Surrogate-model predictions

Within ML-HSE06, the Lu<sub>Hf</sub>–Al<sub>Hf</sub> pair in polar orthorhombic hafnia (space group Pca2<sub>1</sub>, orthorhombic) (remark: shallow levels aren't counted) is found to have a (+2/+1) charge transition level above the VBM of 0.39 eV.
A complex of a vanadium-for-carbon substitution and a gold-for-silicon substitution in 4H-silicon carbide (space group P6<sub>3</sub>mc, hexagonal) was studied in estimated HSE06 (remark: shallow levels aren't counted), where its (-1/-2) charge transition level above the VBM equals 2.25 eV.
Within ML-HSE06, Ca on Zr's site next to Te on O's site in HfZrO4 (space group Pc) (an ordered alloy) (remark: shallow levels aren't counted) is found to have a (+2/0) charge transition level above the VBM of 1.73 eV.
Sr on Ga's site next to Zn on Ga's site in β-Ga2O3 (space group C2/m) was studied in ML-estimated HSE06 (remark: shallow levels aren't counted), where its (0/-1) charge transition level above the VBM equals 1.14 eV.
The Cr<sub>i</sub>–V<sub>C</sub> pair in C (carbon) (space group Fd-3m, cubic) was studied in estimated HSE06 (remark: shallow levels aren't counted), where its (-1/-2) charge transition level above the VBM equals 5.21 eV.
The Sc<sub>Sn</sub>–Ga<sub>Sn</sub> pair in rutile tin dioxide (space group P4<sub>2</sub>/mnm, tetragonal) was studied in surrogate HSE06 (remark: shallow levels aren't counted), where its (+1/0) charge transition level above the VBM equals 0.4 eV.
The Zn<sub>i</sub>–La<sub>Zn</sub> pair in ZnO (zinc oxide) was studied in ML-predicted HSE06 (remark: shallow levels aren't counted), where its (+3/+1) charge transition level above the VBM equals 2.25 eV.
Within surrogate HSE06, the F<sub>N</sub>–As<sub>N</sub> pair in GaN (gallium nitride) (remark: shallow levels aren't counted) is found to have a (+2/0) charge transition level above the VBM of 2.37 eV.
The Ta<sub>Si</sub>–Ca<sub>Si</sub> pair in beta-silicon nitride (space group P6<sub>3</sub>/m, hexagonal) was studied in surrogate HSE06 (remark: shallow levels aren't counted), where its (-2/-3) charge transition level above the VBM equals 5.51 eV.
The Sn<sub>Si</sub>–As<sub>Si</sub> pair in Si<sub>2</sub>N<sub>2</sub>O (disilicon dinitride oxide) (space group Cmc2<sub>1</sub>, orthorhombic) was studied in ML-predicted HSE06 (remark: shallow levels aren't counted), where its (-1/-3) charge transition level above the VBM equals 5.48 eV.
The Cu<sub>i</sub>–Pd<sub>Si</sub> pair in Si (silicon) was studied in ML-estimated HSE06 (remark: shallow levels aren't counted), where its (0/-1) charge transition level above the VBM equals 0.85 eV.
S on O's site next to W on Al's site in alpha-Al2O3 (space group R-3c) was studied in ML-HSE06 (remark: shallow levels aren't counted), where its (0/-1) charge transition level above the VBM equals 6.42 eV.
The Cr<sub>i</sub>–Cd<sub>Ca</sub> pair in CaF<sub>2</sub> (calcium fluoride) (space group Fm-3m, cubic) was studied in estimated HSE06 (remark: shallow levels aren't counted), where its (+1/0) charge transition level above the VBM equals 6.16 eV.
Within ML-estimated HSE06, Si on Zr's site next to interstitial Na in monoclinic ZrO2 (space group P21/c) (remark: shallow levels aren't counted) is found to have a (+1/-1) charge transition level above the VBM of 4.58 eV.
The O<sub>i</sub>–Cu<sub>i</sub> pair in α-quartz silica was studied in ML-HSE06 (remark: shallow levels aren't counted), where its (+2/+1) charge transition level above the VBM equals 0.74 eV.
Na on Cu's site next to interstitial Be in Cu2O (space group Pn-3m) was studied in ML-predicted HSE06 (remark: shallow levels aren't counted), where its (+1/0) charge transition level above the VBM equals 1.49 eV.